# ML estimates for known or invented materials (not first-principles results)

With ML-r²SCAN with HSE06's shift, we obtain for amorphous As–Te–Se (2 at.% As, 73 at.% Te and 25 at.% Se) (remark: a learned potential made the glass; this method failed a lab check) an estimated Tauc gap of 0.6 eV.